A fitted model's guesses for materials that may not exist (not first-principles results)

When a tetragonal TiAlN<sub>2</sub>(001) [rock salt (100)]/cubic SrTiO<sub>3</sub>(100) stack is calculated with ML-r2SCAN+rVV10, the shortest distance across is 1.87 Å. When orthorhombic Y<sub>3</sub>ZnSn (Fmmm, orthorhombic) is calculated with ML-r²SCAN, the resistivity times mean free path is 33.5 ×10⁻¹⁶ Ω m².